Dy₂In₄Cu₃Ag₄Ir₇ (space group I4/mmm, tetragonal) was studied in ML-DFT-r2SCAN, where its bulk modulus (K) equals 152 GPa. C₁₀H₁₂Y₂O₁₆ (space group P2₁/c, monoclinic) was studied in ML-r²SCAN+rVV10 shifted to the HSE06 gap, where its Abbe number equals 52.6. a RuSi(100) (P2₁3)/SrH₂(011) (Pnma) heterostructure was studied in ML-r²SCAN+rVV10 with HSE06 band edges, where its conduction band offset Ec(film) − Ec(substrate) equals -1.12 eV. NaCuCdS₂ (sodium copper cadmium sulfide) (space group P3m1, trigonal) was studied in ML-r²SCAN shifted to the HSE06 gap + SOC, where its n(589 nm) equals 2.62. K₂PdThO₄ (potassium palladium thorium oxide) (space group P2/m, monoclinic) was studied in ML-r²SCAN+rVV10 shifted to the HSE06 gap, where its long-wavelength index of refraction equals 2.00. La₃Ag₂Si₄ (lanthanum silver silicide) (space group C2/m, monoclinic) was studied in ML-DFT-r2SCAN, where its R(650 nm) equals 46.6 %. Cs₄PbS₄ (cesium lead sulfide) (space group P-43n, cubic) was studied in ML-r²SCAN+rVV10, where its single-crystal elastic constant C12 equals 11 GPa. Within ML-DFT-r2SCAN, BaGeSi₃O₉ (space group P-6c2, hexagonal) is found to have a vibrational free energy F_vib at T = 200 K of 83.0 meV atom⁻¹. Within ML-DFT-r2SCAN, the La-Ni-Al compound LaNi₂Al₉ (space group P6/mmm, hexagonal) is found to have an imaginary part of the dielectric constant due to interband transitions at 1.5 eV of 39.7. Within ML-DFT-r2SCAN, Na₇Cr₃SiS₁₀ (space group Fm-3m, cubic) is found to have a first moment of the normalized phonon density of states of 216 cm-1. Ti2MoRh (space group P4/mmm) was studied in ML-DFT-r2SCAN, where its imaginary part of the dielectric constant due to interband transitions at 1.25 eV equals 40.5. a-N (mass density 2.799 g cm⁻³) was studied in ML-r²SCAN+rVV10 (remark: a learned potential made the glass; the potential biases the coordination), where its average coordination number equals 3.4. Within ML-DFT-r2SCAN, the Rh-Ni-Sn compound RhNiSn₄ (space group I4₁/amd, tetragonal) is found to have a density of states at the Fermi level with spin-orbit coupling of 0.321 per eV per atom. Cr₈TiMo₇As₈O₄₈ (space group C2, monoclinic) was studied in ML-r²SCAN+U, where its highest magnetic moment on any atom equals 2.49 μB. amorphous zirconium aluminum silicon oxynitride (Al/(Zr+Al+Si) = 0.33, Si/(Zr+Al+Si) = 0.3, N/(N+O) = 0.22) was studied in ML-r²SCAN+rVV10 (remark: a learned potential made the glass), where its average number of nearest neighbors per cation equals 4.93. MnIn₂HfO₆ (manganese indium hafnium oxide) (space group R3, rhombohedral) was studied in ML-r²SCAN+U, where its single-crystal elastic constant C44 equals 60.9 GPa.